MgV(CO3)2 (space group R-3), interstitial H | ML-HSE06 (remark: further charges may be stable) | trap level Et − Ev (+/0): 1.87 eV
Li7Mg3Cd7Bi2P7 (space group C2), Li self-interstitial | ML-HSE06 (remark: further charges may be stable) | trap level Et − Ev (+/0): 1.18 eV
Bi2Si3O9 (space group P63/m), P substituting for Si | ML-r2SCAN with HSE06 band edges (remark: further charges may be stable) | trap level Et − Ev (+/0): 4.11 eV
K2TiO3 (space group Cmcm), Nb on Ti's site | ML-r2SCAN with HSE06 band edges (remark: further charges may be stable) | trap level Et − Ev (+/0): 3.98 eV
InNbO4 (space group I41/a), In antisite on the Nb site | ML-HSE06 (remark: further charges may be stable) | trap level Et − Ev (+/0): 1.04 eV
HfS2 (space group Fd-3m), H interstitial defect | ML-HSE06 (remark: further charges may be stable) | trap level Et − Ev (+/0): 1.42 eV
Sr2GeS4 (space group P21/m), Ge antisite on the S site | ML-r2SCAN with HSE06 band edges (remark: further charges may be stable) | trap level Et − Ev (+/0): 1.67 eV
Sn3B3W4O19 (space group P-1), W on Sn's site | ML-r2SCAN with HSE06 band edges (remark: further charges may be stable) | trap level Et − Ev (+/0): 1.35 eV